Machine-learning estimates for real and hypothetical materials (not calculations).

The Ni–V antisite pair in orthorhombic VNiAl₂ (Pnnm) (charge: 0) was studied in ML-r²SCAN, where its ΔE for site exchange of a nearby atom pair equals 0.89 eV.
Al3CoAs4 (P2/m) was studied in ML-r²SCAN, where its bulk modulus B_0 equals 83 GPa.
Co₃Sc on an a-Al₂O₃ substrate, interfacial oxygen 7 nm⁻² was studied in ML-r²SCAN (remark: a learned potential made the glass; this method failed a lab check), where its effective work function equals 4.19 eV.
monoclinic KAu(IO₃)₄ (C2) was studied in ML-r²SCAN (remark: without LO-TO splitting), where its top zone-centre optical mode equals 840 cm-1.
Fe2Co3Ni3B8 (I41/amd) was studied in ML-r²SCAN, where its plasma energy ħω_p equals 2.30 eV.
Within ML-r²SCAN+rVV10 with HSE06 band edges, Cu (100)/ML PdSe₂ (remark: this method failed a lab check) is found to have an n-type Schottky barrier of 0.89 eV.
orthorhombic MgPdSe₂ (Pmc2₁) (temperature: 300) was studied in ML-r²SCAN+rVV10, where its isotopically pure average lattice thermal conductivity at 300 K (r2SCAN, BTE) equals 8.5 W m-1 K-1.
a-Fe–Mo–B (68 at.% Fe, 19 at.% Mo and 13 at.% B) was studied in ML-r²SCAN (remark: a learned potential made the glass), where its formation energy relative to the pure elements equals 0.15 eV/atom.
Within ML-r²SCAN, RuBe on an a-Al₂O₃ substrate (remark: a learned potential made the glass) is found to have a work per unit area to separate the interface without relaxation of 2.40 J/m2.
Within ML-r²SCAN+rVV10, an orthorhombic BaSrMgAs₂(011) slab (Cmc2₁) is found to have a specific surface energy of 0.80 J/m2.
SiO₂/HfO₂ (amorphous, oxide dipole layer with U/La = 75/25) was studied in ML-r²SCAN (remark: a learned potential made the glass; this method failed a lab check; the HfO2 is largely crystalline), where its threshold voltage shift ΔV_th equals -0.266 V.
amorphous Ge20Si19S61 was studied in ML-r²SCAN+D3 (remark: a learned potential made the glass), where its estimated gap without tail states equals 2.45 eV.
The Al–In antisite pair in cubic InAl₃N₄ (P4̄3m) (charge: 0) was studied in ML-r²SCAN, where its ΔE for site exchange of a nearby atom pair equals -0.37 eV.
a 4H-SiC channel with an a-As₂O₅ dielectric was studied in ML-r²SCAN with hybrid band edges (remark: a learned potential made the glass; this method failed a lab check), where its electron barrier height equals 0.67 eV.
a Heusler Au₂MnAl(110) slab was studied in ML-r²SCAN, where its E_ad of H using r²SCAN equals -0.12 eV.
largely disordered SrTa on amorphous ZrO2 was studied in ML-r²SCAN (remark: a learned potential made the glass; this method failed a lab check), where its effective work function equals 3.48 eV.
a tetragonal LaRuGa₅(110) slab (P4/mmm) was studied in ML-r²SCAN, where its specific surface energy equals 1.12 J/m2.
PbZrO3/La0.5Y0.5Al0.5Lu0.5O3 on PrScO3(001) was studied in an ML model of a dielectric-dependent hybrid + spin-orbit coupling (remark: this method failed a lab check), where its valence band offset of PbZrO₃ with respect to La₀.₅Y₀.₅Al₀.₅Lu₀.₅O₃ equals 0.60 eV.
Within ML-r²SCAN, cubic Ca₂ThZrO₆ (Fm3̄m) is found to have an electron band mass of 0.72 m_e.
Within ML-PBEsol + spin-orbit coupling, trigonal Ti₇SnO (P3m1) is found to have a ρ(300 K) of 128 micro-ohm cm.
Within ML-HSE06 + spin-orbit coupling, a GaAsSb (Sb fraction 0.625)/AlSb heterostructure, pseudomorphic on In₀.₅₆₂₅Al₀.₄₃₇₅As(110) (remark: this method failed a lab check) is found to have a valence band offset of GaAs₀.₃₇₅Sb₀.₆₂₅ with respect to AlSb of 0.07 eV.
Within ML-r²SCAN, a monoclinic InZr₂S₄(401̄) slab (Cm) is found to have an E_ad of H using r²SCAN of 0.39 eV.
Within ML-r²SCAN+rVV10, a HfTe₂ (0001) (P3̄m1)/NdSe (100) (Fm3̄m) junction (remark: this method failed a lab check) is found to have a separation work of 1.02 J/m2.
Within ML-r²SCAN, a neutral Ca vacancy in Ca2GaAl2 (C2/m) (Ca-rich) is found to have a formation energy of 2.23 eV.